Machine-learning estimates, not calculations

Task: estimate the surrogate hybrid DFT (HSE06) result for the tellurium–arsenic complex (TeO–AsHf) in o-hafnium dioxide (space group Pca2₁) (remark: shallow levels aren't counted).
Answer: (3−/5−) level relative to the valence band maximum 5.91 eV

Q: What does ML-hybrid DFT (HSE06) give for the oxygen–phosphorus complex (Oᵢ–P_O) in alpha-quartz silicon dioxide (remark: shallow levels aren't counted)?
A: The (2+/+) level relative to the valence band maximum is 1.05 eV.

Task: estimate the ML-hybrid DFT (HSE06) result for the manganese–manganese complex (MnGa–MnGa) in wurtzite gallium(III) nitride (remark: shallow levels aren't counted).
Answer: (2+/+) level relative to the valence band maximum 0.47 eV

Q: What does ML-hybrid DFT (HSE06) give for a pair made of a vanadium interstitial and a cobalt interstitial in diamond cubic elemental silicon (remark: shallow levels aren't counted)?
A: The (+/0) level relative to the valence band maximum is 0.75 eV.

Task: estimate the surrogate hybrid DFT (HSE06) result for the tellurium–phosphorus complex (TeSi–PSi) in 4H-carborundum (remark: shallow levels aren't counted).
Answer: acceptor ionization energy (0/−) 3.12 eV

Task: estimate the ML-estimated hybrid DFT (HSE06) result for the germanium–iron complex (GeB–FeB) in h-boron nitride (space group P6₃/mmc) (remark: shallow levels aren't counted).
Answer: (−/2−) level relative to the valence band maximum 4.27 eV

Q: What does surrogate hybrid DFT (HSE06) give for the cobalt–aluminum complex (Coᵢ–Al_Ca) in CaF₂ (calcium difluoride) (space group Fm3̄m) (remark: shallow levels aren't counted)?
A: The (2+/+) level relative to the valence band maximum is 6.44 eV.

Task: estimate the ML-hybrid DFT (HSE06) result for the tin–bromine complex (SnZn–BrSe) in sphalerite zinc(II) selenide (remark: shallow levels aren't counted).
Answer: (3+/+) level relative to the valence band maximum 0.92 eV

Task: estimate the surrogate hybrid DFT (HSE06) result for the oxygen–boron complex (OP–BIn) in zinc-blende indium(III) phosphide (space group F4̄3m) (remark: shallow levels aren't counted).
Answer: (+/0) level relative to the valence band maximum 1.22 eV

Q: What does estimated hybrid DFT (HSE06) give for the copper–hafnium complex (Cuᵢ–Hf_Mo) in 2H-molybdenum(IV) sulfide (remark: shallow levels aren't counted)?
A: The acceptor ionization energy (0/−) is 0.18 eV.

Q: What does estimated hybrid DFT (HSE06) give for the phosphorus–nitrogen complex (PO–NO) in bixbyite indium sesquioxide (space group Ia3̄) (remark: shallow levels aren't counted)?
A: The (5+/4+) level relative to the valence band maximum is 0.13 eV.

Task: estimate the estimated hybrid DFT (HSE06) result for In on Ga's site next to Mo on Ga's site in β-Ga2O3 (space group C2/m) (remark: shallow levels aren't counted).
Answer: (2+/+) level relative to the valence band maximum 2.04 eV

Q: What does ML-predicted hybrid DFT (HSE06) give for the oxygen–calcium complex (Oᵢ–Ca_Ti) in rutile titania (remark: shallow levels aren't counted)?
A: The (−/2−) level relative to the valence band maximum is 0.85 eV.

Q: What does surrogate hybrid DFT (HSE06) give for the cobalt–chlorine complex (Coᵢ–Cl_O) in cubic scandium(III) oxide (space group Ia3̄) (remark: shallow levels aren't counted)?
A: The (2+/+) level relative to the valence band maximum is 4.42 eV.

Task: estimate the ML-predicted hybrid DFT (HSE06) result for the carbon–bismuth complex (Cᵢ–Bi_C) in cubic diamond (carbon) (remark: shallow levels aren't counted).
Answer: (−/2−) level relative to the valence band maximum 5.19 eV

Task: estimate the ML-hybrid DFT (HSE06) result for the hydrogen–silver complex (Hᵢ–Ag_Sr) in tetragonal strontium titanium oxide (remark: shallow levels aren't counted).
Answer: (+/0) level relative to the valence band maximum 0.61 eV

Task: estimate the ML-estimated hybrid DFT (HSE06) result for the iron–iron complex (Feᵢ–Fe_Ga) in 3C-gallium(III) phosphide (remark: shallow levels aren't counted).
Answer: (+/0) level relative to the valence band maximum 0.48 eV

Task: estimate the ML-hybrid DFT (HSE06) result for the nickel–lithium complex (Niᵢ–Li_Zn) in wurtzite zinc(II) oxide (space group P6₃mc) (remark: shallow levels aren't counted).
Answer: (+/0) level relative to the valence band maximum 1.65 eV

Task: estimate the ML-estimated hybrid DFT (HSE06) result for Ge on Zr's site next to Si on Zr's site in monoclinic ZrO2 (space group P21/c) (remark: shallow levels aren't counted).
Answer: (0/2−) level relative to the valence band maximum 3.73 eV

Task: estimate the surrogate hybrid DFT (HSE06) result for the cobalt–hafnium complex (Coᵢ–Hf_In) in InGaZnO₄ (indium gallium zinc oxide) (space group P2/m) (ordered alloy phase) (remark: shallow levels aren't counted).
Answer: (3+/2+) level relative to the valence band maximum 1.55 eV

Q: What does ML-estimated hybrid DFT (HSE06) give for the zinc–lanthanum complex (ZnAl–LaAl) in w-aluminium nitride (remark: shallow levels aren't counted)?
A: The (+/0) level relative to the valence band maximum is 0.49 eV.

Q: What does ML-estimated hybrid DFT (HSE06) give for the yttrium–copper complex (YSn–CuSn) in α-stannous oxide (remark: shallow levels aren't counted)?
A: The (+/0) level relative to the valence band maximum is 0.03 eV.

Task: estimate the estimated hybrid DFT (HSE06) result for the calcium–carbon complex (CaZn–CZn) in zinc-blende ZnS (remark: shallow levels aren't counted).
Answer: (0/2−) level relative to the valence band maximum 2.83 eV